Surrogate-model predictions

compound & functional & remark & work of separation [J/m²] \\
\hline
Pd (111)/TiSi-terminated Ti5Si3 (10−11) (Mn5Si3 structure) interface & ML-estimated r²SCAN+rVV10 & this method has passed no lab check, and failed one on pairs that react & 4.54 \\
P6/mmm MgB2 (10-10)/Pnma IrSi (101) junction & ML-estimated r²SCAN+rVV10 & - & 3.44 \\
R-3m Bi3Se4 (0001)/Cmcm ZrSi2 (021) junction & ML-estimated r²SCAN+rVV10 & - & 0.95 \\
Fm-3m Ir (110)/P4_2/mnm Bi2MgO6 (100) junction & ML-estimated r²SCAN+rVV10 & this method failed a lab check: work of separation & 3.7 \\
Pm-3m YPd3(110) on P-3m1 La2O2S(01-11) & ML-estimated r²SCAN+rVV10 & this method failed a lab check: work of separation & 1.38 \\
F-43m BeSe(110) on R-3c RhF3(01-12) & ML-estimated r²SCAN+rVV10 & - & 1.75 \\
P-6m2 TaN (11-20)/Pm-3m CoAl (110) junction & ML-estimated r²SCAN+rVV10 & - & 3.55 \\
Zr (0001)/WB (110) (α-MoB structure) interface & ML-estimated r²SCAN+rVV10 & this method has passed no lab check, and failed one on pairs that react & 4.6 \\
P-31m Ta2N (10-10)/C2/c Pd5B2 (100) junction & ML-estimated r²SCAN+rVV10 & - & 4.06 \\
P-6m2 TaN (10-10)/Pm-3m SrMg (110) junction & ML-estimated r²SCAN+rVV10 & - & 1.93 \\
Pt (001)/CoSi (110) (FeSi structure) interface & ML-estimated r²SCAN+rVV10 & this method has passed no lab check, and failed one on pairs that react & 4.2 \\
P6/mmm AlB2 (0001)/P4_2/mnm MgH2 (110) junction & ML-estimated r²SCAN+rVV10 & this method failed a lab check: work of separation & 1.02 \\